Machine-learning estimates, not calculations

estimated HSE06 hybrid DFT run on zinc-blende AlAs [F-43m], Cl on As's site next to interstitial H finished: E_bind (Cl_As²⁺ + Hᵢ¹⁺ ⇌ (Cl_As–Hᵢ)³⁺, positive means attraction) = -0.46 eV
ML-HSE06 hybrid DFT run on 4H-silicon carbide [No. 186], Al_Si–N_C complex finished: E_bind (neutral pair from neutral constituents, positive means attraction) = 3.94 eV
ML-predicted HSE06 hybrid DFT run on diamond-cubic germanium [No. 227], Bi_Ge–Hf_Ge complex finished: E_bind (Bi_Ge¹⁺ + Hf_Ge⁰ ⇌ (Bi_Ge–Hf_Ge)¹⁺, positive means attraction) = 0.11 eV
ML-predicted HSE06 hybrid DFT run on Si₂N₂O (disilicon dinitride oxide) [No. 36], Be_Si–Na_Si complex finished: E_bind (Be_Si⁰ + Na_Si¹⁺ ⇌ (Be_Si–Na_Si)¹⁺, positive means attraction) = 2.3 eV
ML-estimated HSE06 hybrid DFT run on rutile SnO2 [P42/mnm], C on O's site next to La on Sn's site finished: E_bind (EF at midgap, positive means attraction) = 3.09 eV
ML-predicted HSE06 hybrid DFT run on α-quartz SiO2 [P3221], Br on O's site next to N on O's site finished: E_bind (EF at the VBM, positive means attraction) = -0.31 eV
estimated HSE06 hybrid DFT run on alpha-aluminum oxide [No. 167], Fe_Al–Mg_Al complex finished: E_bind (neutral pair from neutral constituents, positive means attraction) = 1.1 eV
ML-estimated HSE06 hybrid DFT run on ordered Hf₀.₅Zr₀.₅O₂ [No. 7], W_Hf–Mnᵢ complex, ordered arrangement of the alloy atoms finished: E_bind (W_Hf²⁺ + Mnᵢ³⁺ ⇌ (W_Hf–Mnᵢ)⁵⁺, positive means attraction) = -0.31 eV